| compound | symmetry | case | functional | remark | result |
|---|---|---|---|---|---|
| Sr0.5Pb0.5HfO3–BiYO3 heterointerface, (001) orientation, at the in-plane lattice constant of LaScO3 | - | - | an ML model of a dielectric-dependent hybrid + spin-orbit coupling | this method failed a lab check | CBM of BiYO3 relative to Sr0.5Pb0.5HfO3 -0.30 eV |
| Sn2Cu2Si11C11O6 | P3m1 | - | ML-HSE06 hybrid DFT | - | predicted VBM–CBM gap 1.25 eV |
| Al0.125Ga0.875As–Hg0.5Cd0.5S heterointerface, (001) orientation, at the in-plane lattice constant of GaAs | - | - | ML-HSE06 + spin-orbit coupling | this method failed a lab check | CBM of Hg0.5Cd0.5S relative to Al0.125Ga0.875As -1.11 eV |
| ordered Ga0.5Al0.5P | Pmc2_1 | - | ML-HSEsol | without LO-TO splitting | ω_max(Γ) 454 1/cm |
| interface between YCu2 and CdZnTe2(110) | - | - | ML-r2SCAN with HSE06 band edges | this method failed a lab check | electron injection barrier 0.27 eV |
| two-layer GaGeSe slab | - | - | ML-r2SCAN+rVV10 | this method failed a lab check | ideal work of separation 0.251 J m⁻² |
| LaO9Sb3 | Cmcm | carbon-on-antimony substitution | ML-r2SCAN with HSE06 band edges | further charges may be stable | (-/0) defect level above the top of the valence band 1.53 eV |
| B2InRu5Ta2 | P4/mbm | - | ML-r2SCAN meta-GGA | - | intraband plasma frequency 2.99 eV |
| CuNiF4 | C2/c | - | ML-HSE06 hybrid DFT | - | predicted VBM–CBM gap 4.48 eV |
| RhSr2(21-30) surface | P-62m | - | ML-r2SCAN meta-GGA | - | surface formation energy 0.54 J m⁻² |
| Fe2LiMn4O8P | I-42m | - | ML-r2SCAN+U | - | hole mass 8.1 m_e |
| Ba2F6Hg(10-12) surface | P-3m1 | from the bulk band edges | ML-HSE06 hybrid DFT | - | ionization potential 8.24 eV |
| NaTa0.75Sb0.25O3–NaSbO3 heterointerface, (001) orientation, at the in-plane lattice constant of LSAT | - | - | an ML model of a dielectric-dependent hybrid + spin-orbit coupling | this method failed a lab check | VBM of NaTa0.75Sb0.25O3 relative to NaSbO3 0.31 eV |
| a-Si0.61Ge0.14B0.13Al0.12O0.75N0.75 | - | - | ML-r2SCAN meta-GGA | a learned potential made the glass | static relative permittivity 6.76 |
| a-Ge27Se47Te26 | - | - | ML-r2SCAN meta-GGA | a learned potential made the glass | static relative permittivity 11.9 |
| amorphous 90.5Ta2O5–9.5ZnO (mol%) | - | - | ML-r2SCAN with HSE06's shift | a learned potential made the glass; this method failed a lab check | predicted Tauc bandgap E_g 4.66 eV |